Estimated by a model fitted to DFT

[surrogate r2SCAN+rVV10] NbP (001) (I4₁md) grown on Gd₂BiO₂ (001) (I4/mmm): work of separation (WoS) = 2.67 J m⁻²
[surrogate r2SCAN+rVV10] NbPd₃ (001) (I4/mmm) grown on VNi₃ (001) (I4/mmm): work of separation (WoS) = 5.04 J m⁻²
[surrogate r2SCAN+rVV10] Pnma Ru2Si(010) on Im-3m W(110): work of separation (WoS) = 5.48 J m⁻²
[surrogate r2SCAN+rVV10] La (100) (Fm3̄m) grown on PrMg (100) (Pm3̄m): work of separation (WoS) = 1.57 J m⁻²